Surrogate-model predictions for possibly hypothetical materials.

[ML-r2SCAN with HSE06 band edges] NiSi2/β-Ga2O3(100) stack (remark: this method failed a lab check): electron barrier = 0.45 eV
[ML-r2SCAN with HSE06 band edges] CaAg/BP(110) stack (remark: this method failed a lab check): electron barrier = 1.28 eV
[ML-r2SCAN with HSE06 band edges] Hf5Si3/Si(111) stack, with Ge segregation (remark: this method failed a lab check): electron barrier = 0.43 eV
[ML-r2SCAN with HSE06 band edges] Sm/SiGe(110) stack (remark: this method failed a lab check; 4f levels left out): electron barrier = 0.63 eV
[ML-r2SCAN with HSE06 band edges] Mo2C/AlN(10-10) stack (remark: this method failed a lab check): electron barrier = 2.69 eV
[ML-r2SCAN with HSE06 band edges] ZrAg/BeTe(001) stack (remark: this method failed a lab check): electron barrier = 1.52 eV
[ML-r2SCAN with HSE06 band edges] VIr/c-BN(001) stack (remark: this method failed a lab check): electron barrier = 3.39 eV
[ML-r2SCAN with HSE06 band edges] Hf2Ni/Si(100) stack, with Se segregation (remark: this method failed a lab check): electron barrier = 0.32 eV
[ML-r2SCAN with HSE06 band edges] VSn2/InGaP2(001) stack (remark: this method failed a lab check): electron barrier = 0.96 eV
[ML-r2SCAN with HSE06 band edges] Ta5B6 on AlGaN2(0001) (remark: this method failed a lab check): electron barrier = 2.14 eV
[ML-r2SCAN with HSE06 band edges] NbAu2/InGaAs2(110) stack (remark: this method failed a lab check): electron barrier = -0.04 eV
[ML-r2SCAN with HSE06 band edges] MgRh/GaN(000-1) stack (remark: this method failed a lab check): electron barrier = 1.47 eV
[ML-r2SCAN with HSE06 band edges] Pd5In3/InGaP2(110) stack (remark: this method failed a lab check): electron barrier = 0.94 eV
[ML-r2SCAN with HSE06 band edges] MoIr3/GaAs(110) stack (remark: this method failed a lab check): electron barrier = 0.44 eV
[ML-r2SCAN with HSE06 band edges] PtGe2 on ZnO(10-10) (remark: this method failed a lab check): electron barrier = 0.07 eV
[ML-r2SCAN with HSE06 band edges] LaZn/InAs(100) stack (remark: this method failed a lab check): electron barrier = -0.70 eV
[ML-r2SCAN with HSE06 band edges] Zr3Au on SiGe(110) (remark: this method failed a lab check): electron barrier = 0.54 eV
[ML-r2SCAN with HSE06 band edges] Ti3Au/Si(100) stack (remark: this method failed a lab check): electron barrier = 0.29 eV
[ML-r2SCAN with HSE06 band edges] ZrSi/diamond(111) stack (remark: this method failed a lab check): electron barrier = 4.08 eV
[ML-r2SCAN with HSE06 band edges] Zr2Pd/AlGaN2(0001) stack (remark: this method failed a lab check): electron barrier = 1.28 eV
[ML-r2SCAN with HSE06 band edges] TiN on Ge(001) (remark: this method failed a lab check): electron barrier = 0.71 eV
[ML-r2SCAN with HSE06 band edges] Hf5Ge3/Cd2SeTe(001) stack (remark: this method failed a lab check): electron barrier = -0.07 eV
[ML-r2SCAN with HSE06 band edges] PdPb2 on InGaP2(001) (remark: this method failed a lab check): electron barrier = 1.02 eV
[ML-r2SCAN with HSE06 band edges] AuSn/AlN(0001) stack (remark: this method failed a lab check): electron barrier = 2.34 eV
[ML-r2SCAN with HSE06 band edges] IrSn2/CdS(000-1) stack (remark: this method failed a lab check): electron barrier = 0.45 eV
[ML-r2SCAN with HSE06 band edges] NiP3/AlN(0001) stack (remark: this method failed a lab check): electron barrier = 2.14 eV
[ML-r2SCAN with HSE06 band edges] TiH2/diamond(110) stack (remark: this method failed a lab check): electron barrier = 4.29 eV
[ML-r2SCAN with HSE06 band edges] LaZn5 on SiGe(110) (remark: this method failed a lab check): electron barrier = 0.64 eV
[ML-r2SCAN with HSE06 band edges] VGe2/AlAs(001) stack (remark: this method failed a lab check): electron barrier = 0.91 eV
[ML-r2SCAN with HSE06 band edges] Mo3P/6H-SiC(0001) stack (remark: this method failed a lab check): electron barrier = 0.84 eV
[ML-r2SCAN with HSE06 band edges] Zr3Au/β-Ga2O3(010) stack (remark: this method failed a lab check): electron barrier = 0.10 eV
[ML-r2SCAN with HSE06 band edges] Nb3Pt/GaP(110) stack (remark: this method failed a lab check): electron barrier = 1.13 eV